Estimates for ideal, clean interfaces

1. hexagonal Nb₂AlC(0001)/cubic LaTe(100) junction: ML-r2SCAN+rVV10 work of separation 2.1 J/m²